crystal, symmetry, case, method, remark, result
Ca2CoGe2, C2/m, -, ML-r2SCAN, -, intrinsic resistivity at 300 K 79 μΩ·cm
CdSe(0001) with a RhSn2 overlayer, -, -, ML-r2SCAN with HSE06 band edges, this method failed a lab check, n-SBH -0.1 eV
orthorhombic Li3BrCl2, No. 43, -, ML-r2SCAN, -, effective mass of holes 3 m_0
tetragonal KLaZn2Sb2O, No. 129, -, ML-HSE06, -, estimated E_gap 0.1 eV
cubic ScCo4In(111) slab, No. 216, -, ML-r2SCAN, -, DFT-r2SCAN adsorption energy of atomic fluorine -1.9 eV
trigonal Hf3In2C2, No. 164, -, ML-r2SCAN, -, compression modulus 126 GPa
InGaAs2(001) with a V3Pt overlayer, -, -, ML-r2SCAN with HSE06 band edges, this method failed a lab check, n-SBH 0.0 eV
cubic ScAl3In4F24(110) slab, No. 225, from the bulk band edges, ML-r2SCAN+U, -, valence band maximum below the vacuum level 11.1 eV
"InxGa1−xAs (x = 0.25)/ZnSe heterojunction, pseudomorphic on In0.125Ga0.875As(110)", -, -, ML-HSE06 with spin–orbit coupling, this method failed a lab check, conduction band offset (ZnSe relative to In0.25Ga0.75As) 0.3 eV
monoclinic Ca3RuO6(101) slab, No. 14, -, ML-r2SCAN+rVV10, -, specific surface energy 1.2 J m⁻²
triclinic In10H17LaO3S, No. 2, -, ML-r2SCAN+rVV10, -, CBM effective mass 0.8 m_0
Ba7W16SbO48, P1, -, ML-r2SCAN+U, -, shear modulus 33 GPa